Mg2In9Sn [P4/mmm] / ML-r2SCAN meta-GGA / shear modulus of elasticity: 7 GPa